| crystal | space group | method | estimated band gap [eV] |
|---|---|---|---|
| MnMo2O2Se3 | I4/mmm, no. 139 | ML-HSE | 0.3 |
| Zn4CrTe3H40C12N8 | Pmn2_1, no. 31 | ML-HSE | 2.9 |
| LuBi12Sc11O48 | C2, no. 5 | ML-HSE | 2.6 |
| CuAuIn2S4 | Fmm2, no. 42 | an ML model of an optimally tuned hybrid with spin-orbit coupling | 2.0 |
| C18H32MnN2O8P2 | P-1, no. 2 | ML-HSE | 3.7 |
| Cs2HgZnP2 | P-6m2, no. 187 | ML-HSE | 0.6 |
| Ba3Sr21Tl14Sb2P29 | P-1, no. 2 | an ML model of an optimally tuned hybrid with spin-orbit coupling | 0.7 |
| MnFe2V4B7N7Br6Cl8 | P1, no. 1 | ML-HSE | 2.3 |
| C14H16N2OPd | P-1, no. 2 | ML-HSE | 3.7 |
| SrGeN2 | Fddd, no. 70 | ML-HSE | 3.6 |
| Ba7SrHf4Sn4O24 | I4/mmm, no. 139 | ML-GW (G0W0@r2SCAN) | 6.1 |
| Ba3Mn2O6 | I4/mmm | ML-HSE | 1.7 |